# Surrogate-model predictions for known or invented materials (not first-principles results)

* Ni4SnGe (P-3, #147): ML-r²SCAN ZPVE 32.4 meV atom⁻¹